Estimated by a model fitted to DFT

With estimated r2SCAN+rVV10, we obtain for cubic cesium fluoride (100)/wurtzite copper(I) iodide (10-10) an ideal work of separation (W_sep) of 0.27 J/m2.
Calculations on hexagonal tungsten carbide (10-10)/tetragonal lithium hydroxide (001) with estimated r2SCAN+rVV10 (remark: this method failed a lab check: work of separation) yield an ideal work of separation (W_sep) of 0.41 J/m2.
Calculations on R-3 Mo3Te4(01-12) on P4mm BaTiO3(110) with estimated r2SCAN+rVV10 (remark: this method failed a lab check: work of separation) yield an ideal work of separation (W_sep) of 0.53 J/m2.
Calculations on cubic zirconium nitride (100)/tetragonal titanium hydride (101) with estimated r2SCAN+rVV10 yield an ideal work of separation (W_sep) of 1.62 J/m2.
Calculations on Pnnm Zr2Se(010) on P-3m1 CaMg2N2(0001) with estimated r2SCAN+rVV10 (remark: this method failed a lab check: work of separation) yield an ideal work of separation (W_sep) of 1.74 J/m2.
Calculations on orthorhombic strontium zirconate (001)/cubic potassium zinc fluoride (110) with estimated r2SCAN+rVV10 yield an ideal work of separation (W_sep) of 2.25 J/m2.
Calculations on P-421c Pd4S(001) on P4/mmm TiAl(110) with estimated r2SCAN+rVV10 yield an ideal work of separation (W_sep) of 4.33 J/m2.
Calculations on monoclinic Nb2Se (100)/cubic rubidium chloride (100) with estimated r2SCAN+rVV10 (remark: this method failed a lab check: work of separation) yield an ideal work of separation (W_sep) of 0.39 J/m2.